Machine-learning estimates for possibly hypothetical materials

With ML-r2SCAN with HSE06's shift, we obtain for Y-doped HfO<sub>2</sub> glass (4 cation % Y) (remark: a learned potential made the glass; this method failed a lab check) a predicted optical gap E<sub>opt</sub> from Tauc extrapolation of 5.47 eV.
With ML-r2SCAN, we obtain for Li<sub>17</sub>Zr<sub>9</sub>N<sub>17</sub> (R3m) a conduction-band effective mass of 1.13 m₀.
Calculations on gallium-antimony-selenium-sulfur glass (29 at.% Ga, 10 at.% Sb, 52 at.% Se and 9 at.% S) with ML-HSE06 (remark: a learned potential made the glass) yield a predicted band gap (tail states excluded) of 2.34 eV.
Calculations on In4TePtS8 (Ccce) with ML-r2SCAN yield a compression modulus of 52 GPa.
Calculations on a (20-1) slab of Na<sub>3</sub>Sr<sub>2</sub>SbO<sub>6</sub> (C2/m) with ML-r2SCAN yield a surface energy γ of 0.66 J m-2.
Calculations on monolayer Sb<sub>2</sub>Te<sub>3</sub> supported on NiAl (110) with ML-r2SCAN+rVV10 with HSE06 band edges (remark: this method failed a lab check) yield an n-type SBH of -0.26 eV.
Calculations on a-Y–Si–La–O–N (19.8 at.% Y, 17.3 at.% Si, 4.1 at.% La, 35.3 at.% O and 23.5 at.% N) with an ML model of a learned potential yield a mass per unit volume of 4.53 g/cm3.
With ML-r2SCAN+rVV10, we obtain for Na<sub>3</sub>BiTe<sub>3</sub> (R-3) a conduction-band effective mass of 0.59 m₀.
With ML-HSE06, we obtain for InTaF<sub>6</sub> (R-3m) a predicted electronic band gap of 5.06 eV.
Calculations on ordered MgSe<sub>0.5</sub>S<sub>0.5</sub> (P3m1) with ML-r2SCAN+rVV10 yield a conduction-band effective mass of 0.254 m₀.
Calculations on K2SmP2S7 (#5) with ML-r2SCAN+rVV10 yield a shear modulus of 10.7 GPa.
Calculations on Te<sub>21</sub>As<sub>8</sub>P<sub>4</sub> (R-3c) with ML-r2SCAN yield a shear modulus of 10.0 GPa.